CaPr3Zn2Pt12 (Pmc21) was studied in ML-r2SCAN meta-GGA, where its reflectivity at 633 nm equals 58.8 %. Sr2TiGeO6 (P4/mmm) was studied in ML-r²SCAN + SOC, where its spin splitting of the valence band equals 0.00 meV. Within ML-r²SCAN+rVV10, MgAl2Se4(0001)/Ba2Bi2O5(10-1) is found to have an interface dipole of 0.28 eV. Within ML-r²SCAN with HSE06 band edges, the point defect S_i in potassium dithionate (P321) (remark: further charges may be stable) is found to have a donor level (0/+1) below Ec of 4.62 eV.